Machine-learning estimates, not calculations

Crystal, Functional, Remark, Work of separation [J/m²]
Os(0001) on VSi-ended V3Si(001) (A15 structure), surrogate r2SCAN+rVV10, "this method has passed no lab check, and failed one on pairs that react", 5.91
Fd-3m Mg2GeO4(110) on P-4m2 InGaP2(100) [zincblende (110)], surrogate r2SCAN+rVV10, -, 1.8